Machine-learning estimates for real and hypothetical materials (not simulated directly).

At the ML-GW (G0W0@r²SCAN) level, Sr2Ge3O8 (space group C2/m, #12) shows an estimated energy gap of 5.42 eV.
At the ML-r²SCAN+rVV10 level, the potassium pertechnetate (010) surface (space group Pbcn, #60) shows a γ_surf of 0.23 J/m2.